Surrogate-model predictions

[ML-predicted r²SCAN+rVV10] Yb(100)/Th(100): ideal work of separation = 1.6 J/m²
[ML-predicted r²SCAN+rVV10] AuZn(111)/TiIr3(100): ideal work of separation = 3.8 J/m²
[ML-predicted r²SCAN+rVV10] R-3m RbSmSe2(10-14) on Fm-3m KCl(110): ideal work of separation = 0.4 J/m²
[ML-predicted r²SCAN+rVV10] Cd(0001)/CuAlS2(110) (remark: this method failed a lab check: work of separation): ideal work of separation = 0.5 J/m²
[ML-predicted r²SCAN+rVV10] NbAs2(20-1)/Ni3Sn4(20-1): ideal work of separation = 2 J/m²
[ML-predicted r²SCAN+rVV10] Rb2HgO2(101)/KNdS2(10-11): ideal work of separation = 0.7 J/m²
[ML-predicted r²SCAN+rVV10] YCu5(0001)/BaMg2As2(0001) (remark: this method failed a lab check: work of separation): ideal work of separation = 1.5 J/m²
[ML-predicted r²SCAN+rVV10] NbGa3(001)/ZrMo2(100): ideal work of separation = 4.4 J/m²
[ML-predicted r²SCAN+rVV10] Im-3m Mo(110) on P-1 Ca2V2O7(001) (remark: this method failed a lab check: work of separation): ideal work of separation = 1.9 J/m²
[ML-predicted r²SCAN+rVV10] Pd3B(001)/Ti2O(01-11): ideal work of separation = 3.4 J/m²
[ML-predicted r²SCAN+rVV10] AlInN2(110) [wurtzite (10-10)]/BaO(100): ideal work of separation = 1.4 J/m²
[ML-predicted r²SCAN+rVV10] t-HfO2(100)/K3OI(100): ideal work of separation = 1.7 J/m²